These calculated values have been blurred a little, so none is exact

wurtzite GaN, +3 state of Al interstitial; approximate r2SCAN; long-range migration barrier (within the (0 0 1) plane) 1.13 eV
rhombohedral LaAlO3, F_O-V_O pair; approximate HSE06; binding energy (positive if they attract) (between neutral defects) -0.17 eV
HfO2 in Pca21, 1NN complex of the Zr_Hf substitutional defect with Sr at a site normally held by Hf; approximate HSE06 (remark: the host may rearrange around Sr_Hf–Zr_Hf(+2); the host may rearrange around Sr_Hf(+2)); fixed-charge binding energy (q = +2) 0.03 eV
4H-SiC, complex of F substituting for C and an O interstitial; approximate HSE06 (remark: at or just beyond a band edge in HSE06); transition level above valence band (0/-1) 3.08 eV
monoclinic ZrO2 in P21/c, Ga_Zr substitutional defect paired with Nb at a site normally held by Zr at nearest-neighbour distance; approximate HSE06; energy gain upon Ga_Zr(0) + Nb_Zr(+1) → Ga_Zr–Nb_Zr(+1) 0.24 eV
beta-Si3N4 in P63/m, nearest-neighbour configuration of a single Ge atom replacing Si and Ge occupying one Si site; approximate HSE06; transition level above valence band (0/-2) 4.63 eV
InGaZnO4 in P2/m, nearest-neighbor pair of a F atom at an interstitial site and substitutional W on the In sublattice, an ordered alloy; approximate HSE06; location of ε(+2/+1) above the valence band edge 2.48 eV
2H-WSe2, nearest-neighbor pair of a hydrogen interstitial and a vacancy on the tungsten site; approximate HSE06 (remark: at or just beyond a band edge in HSE06); -2/-3 thermodynamic level (from VBM) 1.69 eV
α-Al2O3, F on O's site next to interstitial O; approximate HSE06 (remark: the host may rearrange around F_O–O_i(+2); the host may rearrange around F_O–O_i(+1)); +2/+1 ionization level above the VBM 0.93 eV
anatase TiO2, niobium on the titanium site next to a V_Ti vacancy; approximate HSE06; binding energy (positive if they attract) (Nb_Ti(+1) + v_Ti(-4) → Nb_Ti–v_Ti(-3)) 0.76 eV
alpha-quartz SiO2 in P3221, complex of N on the O site and a Na atom at an interstitial site; approximate HSE06; +1/0 level, VBM-referenced 2.4 eV
diamond, nearest-neighbour configuration of one Sn atom in place of a host C atom and Sn occupying one C site; approximate HSE06 (remark: Sn_C–Sn_C(0) may not be converged); charge-neutral pair binding energy -3.94 eV
Si2N2O in Cmc21, He migration by the interstitial mechanism, orthorhombic, charge 0; approximate r2SCAN; kinetic barrier to long-range diffusion (along [0 0 1]) 0.08 eV
wurtzite ZnO in P63mc, substitutional Na on the Zn site paired with a vacancy on the O sublattice at nearest-neighbour distance; approximate HSE06; transition level above valence band (+1/-1) 1.57 eV
hafnon, HfSiO4, substitutional aluminum on the silicon sublattice; approximate HSE06; distance of the 0/-1 level below the conduction band 6.75 eV
silicon, Ge_Si substitutional defect directly beside Au occupying one Si site; approximate HSE06; ε(0/-1) − E_V 0.77 eV
Hf0.5Zr0.5O2 in hafnia's polar orthorhombic form, with Hf and Zr in alternate (001) planes, complex of substitutional Y on the Zr site and W at a site normally held by Hf at nearest-neighbour separation; approximate HSE06 (remark: some electrons of W_Hf–Y_Zr(-4) may be the host's own; some electrons of W_Hf–Y_Zr(-5) may be the host's own); -4/-5 thermodynamic level below the CBM 0.32 eV
germanium, single In atom replacing Ge paired with Si substituting for Ge at nearest-neighbour distance; approximate HSE06; binding energy of the pair in charge state -1 -0.32 eV
bixbyite In2O3, Si on the In sublattice as a nearest neighbour of an interstitial F atom; approximate HSE06 (remark: the host may rearrange around Si_In–F_i(+1); Si_In–F_i can rearrange into a lower defect; F_i(+1) can rearrange into a lower defect; F_i can rearrange into a lower defect); complex binding energy with E_F at the host's own trapped hole's level 1.14 eV
cubic Y2O3 in Ia-3, Hf at a site normally held by Y adjacent to a single Hf atom replacing Y; approximate HSE06; ε(+2/+1) − E_V 4.69 eV
SrTiO3, +3 state of interstitially diffusing Co, tetragonal, unpaired electrons: 2; approximate HSE06 (remark: If the spin changes on the way, to 4 unpaired electrons, the barrier in HSE06 could be as low as 1.76 eV); migration enthalpy (in all three dimensions) 2.4 eV
rock-salt MgO, F on O's site next to Ti on Mg's site; approximate HSE06; binding energy (positive if they attract) (F_O(+1) + Ti_Mg(0) → F_O–Ti_Mg(+1)) 0.02 eV
GeO2 in P3121, La migration by the interstitial mechanism, α-quartz, charge +3; approximate HSE06; energy barrier for diffusion (excluding formation) (along [0 0 1]) 0.89 eV
zinc-blende GaAs, first-neighbour pair formed by S occupying one As site and a vacancy on the Ga sublattice; approximate HSE06 (remark: v_Ga can rearrange into a lower defect); binding energy of the complex formed via S_As(+1) + v_Ga(-2) → S_As–v_Ga(-1) 1.29 eV